Estimated by a model fitted to DFT

Au(111) on top of Hf-terminated SrHfO3(010) | surrogate r²SCAN+rVV10 (remark: this method failed a lab check: a work of adhesion's change between two substrates) | work of separation: 1 J m⁻²